# Learned estimates of DFT results (not calculations)

At the ML-r2SCAN meta-GGA level, VCdMnO₄ (space group Cmcm) shows an ε_∞ of 5.10.

According to ML-r2SCAN meta-GGA, WRhBiO₆ (space group P3) has a r2SCAN high-frequency relative permittivity of 7.14.

At the ML-r2SCAN meta-GGA level, MgSr₂TeO₆ (space group P2₁/c) shows a r2SCAN high-frequency relative permittivity of 3.46.

At the ML-r2SCAN+U level, V₅NbP₂O₁₈ (space group Cc) shows an ε_∞ of 4.51.

At the ML-r2SCAN and r2SCAN+rVV10 level, Na₂CsFrCl₄ (space group Fmmm) shows an ε_∞ of 2.49.

According to ML-HSE06 hybrid DFT, Au₂PbF₈ (space group I4̄) has an ε_∞ of 2.94.

According to ML-r2SCAN meta-GGA, Ga₃Ag₃S₄Se₂ (space group C2) has a r2SCAN high-frequency relative permittivity of 6.70.

According to ML-r2SCAN meta-GGA, KCN₄HO₅ (space group Cm) has an ε_∞ of 2.45.

At the ML-HSE06, on the structure from r2SCANh level, Hf4Sb2O13 (space group Ima2) shows an electronic contribution to the relative permittivity at the HSE06 level of 3.99.

According to ML-r2SCAN meta-GGA, Y₂PbS₄ (space group Cmcm) has a r2SCAN high-frequency relative permittivity of 6.96.

According to ML-r2SCAN meta-GGA, TlOH (thallium(I) hydroxide) (space group R3m) has an ε_∞ of 5.54.

According to ML-HSE06 hybrid DFT, PdCoRbF₉ (space group Cmce) has an ε_∞ of 2.72.

At the ML-HSE06 hybrid DFT level, K5AgI4 (space group I4/m) shows an ε_∞ of 3.10.

According to ML-r2SCAN meta-GGA, Sn₃ZnK₂P₂H₇ (space group I2₁3) has a r2SCAN high-frequency relative permittivity of 4.53.

At the ML-r2SCAN meta-GGA level, HgLiCsS₂ (space group P2₁) shows an ε_∞ of 4.18.

According to ML-r2SCAN and HSE06, Si₄CF₁₂ (space group I23) has an ε_∞ of 1.86.